Output of a DFT surrogate (not first-principles results)

When the (210) surface plane of tetragonal Nb3N in P4_2/n is calculated with ML-DFT-r2SCAN, the work function Φ is 3.64 eV.
When the Si0.75Ge0.125Sn0.125/SiGe (Ge fraction 0.75) heterojunction, pseudomorphic on Si0.75Ge0.25(001) is calculated with ML-HSE06+SOC (remark: this method failed a lab check), the conduction band step from Si0.75Ge0.125Sn0.125 to Si0.25Ge0.75 is 0.26 eV.
When a P(Li) center in cubic Li2NaP in Fm-3m is calculated with ML-DFT-HSE06 (remark: further charges may be stable), the (+/0) level relative to the valence band maximum is 0.77 eV.
When trigonal NbBaAsO6 in P312 is calculated with ML-r2SCAN0, the ε_∞ is 3.37.
When crystalline PtTa on amorphous ZrO2 with 7 O/nm² between them is calculated with ML-DFT-r2SCAN (remark: a learned potential made the glass; this method failed a lab check), the effective work function (EWF) is 4.56 eV.
When the (40-41) surface plane of rhombohedral MoVNbTi in R3 is calculated with ML-DFT-r2SCAN, the work function Φ is 3.79 eV.
We ran ML-r2SCAN+rVV10 on orthorhombic MnCN2F in Cmcm and found that its electron band mass is 1.90 m₀.
When a SmRh(100) contact on KN3(100) is calculated with ML-r2SCAN+rVV10 with HSE06 band edges (remark: this method failed a lab check; 4f levels left out), the Φ_Bn is 1.88 eV.
We ran ML-r2SCAN with HSE06 band edges on a H(i) center in cubic Na3SbO3 in I-43m (at the defect's most favorable μ limit) (remark: further charges may be stable) and found that its defect formation enthalpy with the Fermi energy at midgap is 1.48 eV.
When melt-quenched amorphous S59Ge32Si9 is calculated with an ML model of a learned potential, the density ρ is 2.82 g cm⁻³.
We ran ML-r2SCAN+U on orthorhombic Tl4MnCaO8 in Pca2_1 and found that its bulk modulus K is 113 GPa.
We ran ML-r2SCAN+rVV10 on melt-quenched amorphous La2O3-Nb2O5-SiO2 (molar ratio 58.3:15.7:26.1) (remark: a learned potential made the glass) and found that its per-atom formation energy is -3.51 eV per atom.
We ran ML-DFT-r2SCAN on trigonal Au6Mg3SmLaF42 in P321 and found that its G-modulus is 13.3 GPa.
When Mo(111)/1L WSSe (S side down) is calculated with ML-r2SCAN+rVV10 with HSE06 band edges (remark: this method failed a lab check), the Φ_Bn is 0.65 eV.
We ran ML-DFT-HSE06 on GaSbO4 in I-4 (remark: without LO-TO splitting) and found that its highest phonon wavenumber at q = 0 (without LO–TO splitting) is 891 cm⁻¹.
When a H(i) center in monoclinic SnAl4O8 in C2/m is calculated with an ML model of the study of a defect (r2SCAN, against HSE06's band edges) (remark: further charges may be stable), the defect formation energy at mid-gap under the most favorable growth conditions is 0.45 eV.
When AlAs0.875P0.125/In0.8125Al0.1875P on GaAs(001) is calculated with ML-HSE06+SOC (remark: this method failed a lab check), the conduction band step from AlAs0.875P0.125 to In0.8125Al0.1875P is 0.02 eV.
We ran ML-r2SCAN+rVV10 on ThCu2P2(0001)/BiSe2(100) (remark: this method failed a lab check) and found that its work of separation per unit area is 0.86 J/m².
When amorphous Si35Ge13Se52 is calculated with ML-DFT-r2SCAN (remark: a learned potential made the glass), the static relative permittivity is 9.3.
When β-MnTe2O5 is calculated with ML-r2SCAN+U, the electron band mass is 1.06 m₀.
When a largely disordered Mg3Ba gate electrode on amorphous SiO2 is calculated with ML-DFT-r2SCAN (remark: a learned potential made the glass), the unrelaxed W_sep is 2.30 J/m².
When KCl(110) grown on InP(110), lattice match 2 is calculated with ML-r2SCAN+rVV10 with HSE06 band edges, the valence band step from InP to KCl is -3.28 eV.
When R-3m RbTbS2(10-14) on I41/amd ZrSiO4(110), fit 2 is calculated with ML-r2SCAN+rVV10 with HSE06 band edges (remark: 4f levels left out), the valence band step from ZrSiO4 to RbTbS2 is 3.29 eV.
We ran ML-DFT (LDA) on the (30-1) surface plane of monoclinic Hf6GaN3 in P2_1/m and found that its work function Φ is 4.25 eV.